Output of a DFT surrogate for real and hypothetical materials

| Crystal | Method | Remark | Electron barrier [eV] |
|---|---|---|---|
| monolayer PbI2 on Sn(101) | ML-r²SCAN+rVV10 with HSE06 band edges | this method failed a lab check | -0.08 |
| Co (10-10) contact to h-BN monolayer | ML-r²SCAN+rVV10 with HSE06 band edges | this method failed a lab check | 2.43 |